Machine-learning estimates, not calculations

cubic HfIr3(111) deposited on monoclinic SrGa4O7(100) by ML-predicted r2SCAN+rVV10 (remark: this method failed a lab check: work of separation) => work of separation 2.76 J/m²
rhombohedral CuInO2(01-12) deposited on tetragonal ZnF2(110) by ML-predicted r2SCAN+rVV10 => work of separation 0.72 J/m²
P213 RuSi(100) on P-3m1 Nd2O3(0001) by ML-predicted r2SCAN+rVV10 => work of separation 1.51 J/m²
cubic ZrB12(111) deposited on orthorhombic ZrSi(010) by ML-predicted r2SCAN+rVV10 => work of separation 3.72 J/m²
cubic CoSi(111) deposited on 4H SiC(0001)B by ML-predicted r2SCAN+rVV10 (remark: this method failed a lab check: work of separation) => work of separation 3.97 J/m²
Pm-3m YPt3(100) on Cmc21 Cs2Se3(010) by ML-predicted r2SCAN+rVV10 (remark: this method failed a lab check: work of separation) => work of separation 1.48 J/m²
Im-3m Nb(110) on Fm-3m YB12(110) by ML-predicted r2SCAN+rVV10 => work of separation 4.79 J/m²
cubic Ir(111) deposited on hexagonal ThIr5(0001) by ML-predicted r2SCAN+rVV10 => work of separation 5.48 J/m²
hexagonal Tc(10-10) deposited on cubic MgAu(110) by ML-predicted r2SCAN+rVV10 => work of separation 3.08 J/m²
tetragonal AlInAs2(100) [zincblende (110)] deposited on cubic ZnTe(110) by ML-predicted r2SCAN+rVV10 => work of separation 1.31 J/m²
hexagonal Re(0001) deposited on tetragonal CaHBr(001) by ML-predicted r2SCAN+rVV10 (remark: this method failed a lab check: work of separation) => work of separation 0.32 J/m²
cubic YNi2(111) deposited on cubic NiMnSb(100) by ML-predicted r2SCAN+rVV10 => work of separation 3.31 J/m²
tetragonal Ga2AsP(100) [zincblende (110)] deposited on orthorhombic Ca3SiO(100) by ML-predicted r2SCAN+rVV10 => work of separation 1.42 J/m²
orthorhombic Ir3Si4(100) deposited on tetragonal TaMoN(001) by ML-predicted r2SCAN+rVV10 => work of separation 2.03 J/m²
cubic Cu(100) deposited on orthorhombic Pd7Se4(110) by ML-predicted r2SCAN+rVV10 => work of separation 2.6 J/m²
hexagonal MoP(0001) deposited on cubic CoSi(111) by ML-predicted r2SCAN+rVV10 => work of separation 4.76 J/m²